# Output of a DFT surrogate for real and hypothetical materials (not first-principles results)

With ML-r2SCAN, we obtain for BiLaS3 in P2_1/c, No. 14 a density ρ of 5.63 g/cc.
With ML-r2SCAN, we obtain for Cu2Si2Tb in I4/mmm, No. 139 an interband ε2 at 1 eV of 22.0.